Estimates, from a fitted model

For each compound: ML-estimated total thermal conductivity [W/(m K)]; ML-estimated enthalpy of formation [eV/atom]; ML-estimated Debye characteristic temperature [K]; ML-estimated modulus of compression [GPa]; ML-estimated Young's modulus [GPa]
Na2ZnGeS4 | 1.60, -1.0, 272, 34.5, 39.0
ScGaN | 26.5, -1.3, 488, 124, 197
LiSr2IO6 | 1.84, -2.1, 409, 96, 120
CsErTe2 | 1.22, -1.6, 162, 29.8, 43.7
K2SO3 | 1.45, -2.0, 294, 27.1, 33.4
Sr3Li4ZnP4 | 2.60, -1.0, 402, 49.1, 95
Cd0.81Ba0.19F2 | 1.39, -2.8, 298, 79, 74
CuCr1.3Sn0.7S4 | 1.35, -0.71, 311, 80, 91
CaSe3 | 1.30, -1.1, 228, 36.0, 49.9
orthorhombic TbYO3 (Pnma) | 2.44, -3.9, 453, 153, 193
Nd2Dy2In2O9 | 3.53, -3.2, 400, 150, 165
YTbSe3 | 1.23, -2.1, 242, 68, 78
LuP2Pt4 | 8.2, -0.9, 218, 196, 137
Nd2Yb2Lu2Si6O21 | 3.75, -3.5, 471, 146, 181
Fe1.08Te0.9Se0.1 | 2.06, -0.17, 198, 36.4, 52
Zr2PdS6 | 12.2, -1.3, 259, 41.3, 61